Estimates, from a fitted model

For each compound: ML-estimated shear modulus [GPa]; ML-estimated characteristic Debye temperature [kelvin]; ML-estimated enthalpy of formation ΔH_f [eV/atom]; ML-estimated highest phonon frequency [wavenumbers]
Mg₃B₆Rh₂₀ 81 350 -0.32 540
intermetallic Co₂AlIr 84 357 -0.38 320
SrGd₂Al₁.₉₆Ga₀.₀₄O₇ 108 558 -3.60 740
intermetallic Ba₀.₅Ni₀.₅ 11.7 152 -0.05 210
P41212 Na3CrO2 23.0 385 -1.49 570
Pr2Ge2O7 53 423 -2.89 840
Tb₃CuTe₃Si₂ 35.1 246 -1.08 340
SrGa₂Ni₂As₄ (strontium gallium nickel arsenide) 35.0 267 -0.55 260
BaAgF3 17.7 224 -2.89 370
Mn₀.₇₄Fe₀.₁₈Mg₀.₀₈Al₁.₈₉Bi₀.₁O₄ 81 654 -3.01 820